compound & theory & valence band lineup (BaZnO$_2$ measured from V$_2$O$_5$) [eV] \\
\hline
BaZnO$_2$(01$\bar{1}$2) [P3$_1$21]/V$_2$O$_5$(001) [P2$_1$/m] heterostructure & ML-r2SCAN+rVV10 with HSE06 band edges & 1.51 \\